Machine-learning estimates, not calculations

crystal	space group	case	functional	remark	result
bulk 2H-MoS2	-	Sr_Mo-V_Mo pair	estimated HSE06	shallow levels aren't counted	transition level for -2/-3 relative to the VBM 1.41 eV
diamond (C)	-	vanadium substitutional next to a Mg substitutional	ML-predicted HSE06	shallow levels aren't counted	ε(0/-) − E_v 2.49 eV
alpha-Al2O3	R-3c	Li on Al's site next to interstitial N	ML-predicted HSE06	shallow levels aren't counted	position of the -1/-2 level above the VBM 4.05 eV
4H-SiC	P63mc	complex of Ga at a Si site and substitutional In on the C sublattice	ML-predicted HSE06	shallow levels aren't counted	ε(-1/-2) − E_V 2.5 eV
rhombohedral LaAlO3	R-3c	Lu_La-Si_La complex	ML-predicted HSE06	shallow levels aren't counted	ε(+1/-1) above the valence band maximum 4.63 eV
h-BN	P63/mmc	nearest-neighbor pair of Sn in place of one B atom and As in place of one B atom	surrogate HSE06	shallow levels aren't counted	transition level for +1/0 relative to the VBM 3.35 eV
β-Ga2O3	-	N on O's site next to Sn on Ga's site	ML-HSE06	shallow levels aren't counted	ε(+2/+1) above the valence band maximum 1.1 eV
m-ZrO2	-	In substituting for Zr beside a F atom occupying an O site	surrogate HSE06	shallow levels aren't counted	transition level above valence band (+1/0) 0.34 eV
HfO2	Pca21	O atom occupying a Hf site beside As on the Hf site	surrogate HSE06	shallow levels aren't counted	transition level above valence band (-7/-8) 5.73 eV
wurtzite BeO	-	Zr on Be's site next to interstitial N	estimated HSE06	shallow levels aren't counted	position of the -2/-3 level above the VBM 8.29 eV
diamond cubic Si	Fd-3m	Ge on Si's site next to interstitial Cl	ML-predicted HSE06	shallow levels aren't counted	ε(+1/0) − E_V 1.07 eV
rutile SnO2	-	complex of S in place of one O atom and substitutional Zr on the Sn sublattice	ML-predicted HSE06	shallow levels aren't counted	+2/0 level relative to the VBM 1.45 eV